bilayer CaPS3 / ML-r²SCAN+rVV10 (remark: this method failed a lab check) / reversible work of separation per unit interface area 0.203 J m⁻²
amorphous S-Ge-Ga (29 at.% Ge and 6 at.% Ga, balance S) / ML-HSE06 (remark: a learned potential made the glass) / estimated E$_{gap}$ (excl. tail states) 2.88 eV
V(110) on BaO(110) (rock salt structure) / ML-r²SCAN+rVV10 with HSE06 band edges / n-SBH -0.21 eV
P$_{3}$SbSe$_{6}$ (P2$_{1}$/m) / ML-r²SCAN and r²SCAN+rVV10 / static ε$_{r}$ 45.8
Ta6Fe7 (R-3m), neutral Fe vacancy, Fe-rich / ML-r²SCAN+rVV10 / formation energy E$_{f}$ 2.78 eV
Hg$_{2}$MgS$_{7}$SiZn (I$\bar{4}$2m), Mg–Hg exchange defect, charge: 0 / ML-r²SCAN / formation energy of a close antisite pair -0.04 eV
Al$_{3}$PdSr$_{2}$ (P6$_{3}$/mmc), (10$\bar{1}$0) face / an ML model of the study of adsorption in HSE06+D4 (starting from r²SCAN's structures) / energy change on sulfur adsorption using the HSE06 hybrid functional with Grimme's D4 dispersion -2.86 eV
MnMoPt$_{6}$ (P4/mmm) / ML-r²SCAN / E$_{form}$ -0.40 eV per atom
sodium iodide (100)/yttrium orthosilicate (20$\bar{1}$) heterostructure / ML-r²SCAN+rVV10 with HSE06 band edges / valence band step from the substrate to the film 1.38 eV
omega-Ti, dilute Ni impurity / ML-r²SCAN / dissolution energy from the elemental solute 0.23 eV
amorphous barium silicon boron oxide (Ba$_{0.37}$Si$_{0.35}$B$_{0.28}$O$_{1.49}$) / ML-r²SCAN with HSE06's shift (remark: a learned potential made the glass; this method failed a lab check) / estimated Tauc band gap 6.19 eV
IMgSbTe$_{2}$ (P321), neutral I vacancy, in the iodine-rich limit / ML-r²SCAN+rVV10 / formation energy E$_{f}$ 2.60 eV